Surrogate-model predictions

With ML-r2SCAN, we obtain for the platinum–vacancy pair moving on the silicon sublattice in C54 Si2Ti a migration barrier of 1.37 eV.

Calculations on the scandium–hydrogen complex (Sc_{W}–H_{i}) in 2H-S2W [P63/mmc, hexagonal] with ML-predicted HSE06 yield a binding energy (positive if they attract) (Fermi level at mid-gap) of 1.51 eV.

With ML-estimated r2SCAN, we obtain for Zn_{i} diffusion in β-N4Si3 (q=+2) a migration barrier of 0.04 eV.

Calculations on the sulfur–yttrium complex (S_{O}–Y_{Si}) in α-quartz O2Si [P3221, trigonal] with ML-estimated HSE06 yield a binding energy (positive if they attract) (between neutral defects) of 2.06 eV.

With ML-HSE06, we obtain for the yttrium–carbon complex (Y_{Al}–C_{i}) in theta-Al2O3 a binding energy (positive if they attract) (Fermi level at the valence band's top) of 0 eV.

Calculations on Hf on In's site next to W on In's site in bixbyite In2O3 [Ia-3] with ML-predicted HSE06 yield a binding energy (positive if they attract) (Fermi level at the conduction band's bottom) of -0.53 eV.

With ML-predicted HSE06, we obtain for Sn migration by the interstitial mechanism in ZrO2 [P21/c] (monoclinic, charge +2) a migration barrier of 2.35 eV.

With ML-HSE06, we obtain for the cadmium–lithium complex (Cd_{Ga}–Li_{Ga}) in beta-Ga2O3 [C2/m, monoclinic] a binding energy (positive if they attract) (between neutral defects) of 1.13 eV.

With ML-HSE06, we obtain for Ti_{i} diffusion in wurtzite AlN (q=0) a migration barrier of 1.92 eV.

Calculations on the antimony–manganese complex (Sb_{Si}–Mn_{i}) in diamond cubic Si with surrogate HSE06 (remark: shallow levels aren't counted) yield a transition level above valence band (+2/+1) of 0.66 eV.

With ML-estimated HSE06, we obtain for the molybdenum–zirconium complex (Mo_{Ga}–Zr_{Ga}) in α-GaN a binding energy (positive if they attract) (Fermi level at the conduction band's bottom) of 0.37 eV.

Calculations on interstitial Cl next to interstitial Cl in anatase TiO2 [I41/amd] with ML-estimated HSE06 yield a binding energy (positive if they attract) (Cl_i(-1) + Cl_i(-1) → Cl_i–Cl_i(-2)) of 0.33 eV.

With surrogate r2SCAN, we obtain for the iron–vacancy pair moving on the nickel sublattice in orthorhombic NiSi a migration barrier of 2.6 eV.

Calculations on Zn on In's site next to interstitial F in CuAu-I ordered InGaAs2 [P-4m2] (an ordered alloy) with ML-predicted HSE06 (remark: shallow levels aren't counted) yield a transition level below conduction band (0/-2) of 0.08 eV.

With ML-estimated HSE06, we obtain for Na on Ge's site next to a vacancy of O in α-quartz GeO2 [P3121] (remark: shallow levels aren't counted) a transition level above valence band (+2/+1) of 0.44 eV.

Calculations on the beryllium–iodine complex (Be_{Hf}–I_{O}) in polar orthorhombic HfO2 [Pca21, orthorhombic] with ML-estimated HSE06 yield a binding energy (positive if they attract) (Be_Hf(0) + I_O(+1) → Be_Hf–I_O(+1)) of 3.33 eV.